Within ML-r2SCAN with hybrid band edges, the a-Be0.8Zr0.2O1.2/gallium nitride interface (remark: a learned potential made the glass; this method failed a lab check) is found to have an electron tunneling barrier of 2.33 eV.

amorphous Si0.9Ga0.1O0.78N0.78 on 4H-SiC was studied in ML-r2SCAN with hybrid band edges (remark: a learned potential made the glass; this method failed a lab check), where its electron tunneling barrier equals 1.88 eV.